Output of a DFT surrogate for materials that may not exist (not calculations).

* MnAu3Te4 [P-43m], (1 0 0) face: ML-RPBE ΔE_H (RPBE) 0.4 eV
* Mn3Rh6Sn2Sb [P-3m1], (11-20) surface: ML-RPBE ΔE_O (RPBE) 0.3 eV
* HfZnSi2 [P4/nmm], (0 0 1) face: ML-r2SCAN energy of hydrogen adsorption with the regularized-restored SCAN (r²SCAN) functional -0.3 eV
* In5O8 [F-43m], (1 0 0) face: an ML model of the study of adsorption in HSE06+D4 (starting from r²SCAN's structures) ΔE_H* (HSE06+D4) -2.6 eV
* CaZr2C3 [P-3m1], (10-12) face: ML-r2SCAN ΔE_ads(CO) at the r²SCAN level -2.3 eV
* Pt2ZnAl [P2_1], (1 0 0) face: ML-RPBE DFT-RPBE CO adsorption energy -1.1 eV
* Cu6AuAl [C2/m], (31-2) surface: ML-RPBE DFT-RPBE CO adsorption energy -0.6 eV
* Mo3MnB3 [Cmcm], (010) surface: an ML model of the study of adsorption in HSE06 (starting from r²SCAN's structures) DFT-HSE06 adsorption energy of atomic oxygen -1.3 eV